Machine-learning estimates for materials that may not exist (not first-principles results):

| Crystal | Symmetry | Method | Re(ε) at 633 nm |
|---|---|---|---|
| Au11Cu3Pd6Sr9Th2 | Cmcm | ML-DFT (r2SCAN) | -3.3 |
| Ti6Ni16Si7 | Fm-3m | ML-DFT (r2SCAN) | -1.2 |
| CuMgOs2Y4 | R-3m | ML-DFT (r2SCAN) | 1.5 |
| Pt3V | Pmmn | ML-DFT (r2SCAN) | 2.3 |
| MgSb7 | Fm-3m | ML-DFT (r2SCAN) | -34.5 |
| YPd3Si | P4mm | ML-DFT (r2SCAN) | -7.6 |
| Pd3Ir2Sb2 | R-3m | ML-DFT (r2SCAN) | -2.6 |
| Fe5In5La6Sc3 | I4/m | ML-DFT (r2SCAN) | 0.4 |
| Ag3Al6Cu3La5 | Im-3 | ML-DFT (r2SCAN) | -3.9 |
| Al4CaSr | Imm2 | ML-DFT (r2SCAN) | 5.4 |
| CoMn3Sc2 | R-3m | ML-DFT (r2SCAN) | -1.8 |
| Ca5Pd3 | I4/mcm | ML-DFT (r2SCAN) | -7.1 |
| AlCaGeNi | Pmmm | ML-DFT (r2SCAN) | -1.1 |
| Ba2PdAu | P21/m | ML-DFT (r2SCAN) | 0.9 |
| Ga3Zn | Cmmm | ML-DFT (r2SCAN) | -48.7 |
| Sc2HfRh3 | P4/mmm | ML-DFT (r2SCAN) | -3.5 |